README: all listed values are machine-learned estimates of what the stated method would give and should not be cited as calculations or measurements. Some random noise has been added.

Using ML-estimated hybrid DFT (HSE06), we find that the E_b for neutral defects (isolated defects minus complex) for the V_Ge-Na_i complex in rutile germania is 6.6 eV.
ML-estimated hybrid DFT (HSE06) predicts the E$_{bind}$ for neutral pair from neutral constituents (positive if bound) for Br on O's site next to C on O's site in α-quartz SiO2 (P3221) to be 3.73 eV.
The interstitial binding energy (relative to the existing neutral cluster and a distant neutral interstitial, positive if bound) for Si-I containing Zr at an interstitial site attached to a complex of one vacancy and three Sb on adjoining lattice sites, according to ML-estimated hybrid DFT (HSE06), is 1.9 eV.
Entry for substitutional Be at the Si(111) face beneath a layer of Nb<sub>3</sub>Ir (relaxed from COD 4124664) (remark: an idealized interface): ML-estimated DFT (r2SCAN) segregation energy per dopant atom = about -2.02 eV.
Applied to scandium replacing strontium complexed with antimony replacing strontium in antiferrodistortive SrTiO$_{3}$, ML-estimated hybrid DFT (HSE06) gives the binding energy (positive if they attract) (between neutral defects) as about 0.4 eV.
Turning to the 1NN complex of substitutional C on the Mo site with the Se vacancy in MoSe<sub>2</sub> monolayer, the ML-estimated hybrid DFT (HSE06) pair binding strength (energy by which the neutral pair lies below its separate neutral constituents) amounts to 2.5 eV.
For a system consisting of the Bi_Si substitutional defect in the interfacial region of Ca/Si(001) (remark: an idealized interface), the ML-estimated DFT (r2SCAN) solute segregation energy (energy with the dopant at its preferred interface site less that with it in the semiconductor) is -2.9 eV.
According to ML-estimated DFT (r2SCAN), the relaxed film-substrate work of separation for Cu(111) on Al<sub>2</sub>O<sub>3</sub>(11-20) (corundum structure) with O at 3.7 atoms per nm² trapped beneath the film (remark: not checked against measurements) equals 1.6 J m⁻².
The ML-estimated hybrid DFT (HSE06) value of the association energy (positive if bound) for neutral defects for a defect pair of a Pd atom occupying an In lattice site and a H atom occupying a P lattice site in InP is 0.7 eV.
Evaluating the complex binding energy (isolated defects minus complex) for neutral pair from neutral constituents for a molybdenum–vacancy defect pair (Mo_Ti–V_Sr) in antiferrodistortive strontium titanate with ML-estimated hybrid DFT (HSE06) gives 0.8 eV.
The short answer is that the ML-estimated DFT (r2SCAN) segregation energy (final minus initial energy as the dopant leaves the semiconductor interior for the best interface site) for Ga on the Si sublattice at the buried interface of Pt<sub>3</sub>Si (cementite type)-covered SiGe(001) (remark: an idealized interface) is about -0.64 eV.
The ML-estimated hybrid DFT (HSE06) data give the association energy (neutral defects, energy released on pairing) for a vacancy of Hf next to Ni on Hf's site in HfSiO4 (I41/amd) as about 0.8 eV.
